| formula | space group | case | theory | remark | result |
|---|---|---|---|---|---|
| tetragonal InGa₂B₃As₆ | No. 82 | V_{In} center, at the chemical potential limit most favorable to the defect | ML-r2SCAN with HSE06 band edges | further charges may be stable | energy of formation for net charge 0 with the electron chemical potential at the VBM 2.85 eV |
| tetragonal Y₃Hf₁₂Ta₂N₄O₁₂ | No. 122 | - | ML-r²SCAN | - | Young's modulus 279 GPa |
| MoPd4Pt4 | I4/mmm | - | ML-r²SCAN | - | R_min at the reflectivity dip 69.6 % |
| orthorhombic PbInI₂Cl | No. 63 | - | ML-r2SCAN+rVV10 | - | estimated band-gap energy (incl. SOC) 1.64 eV |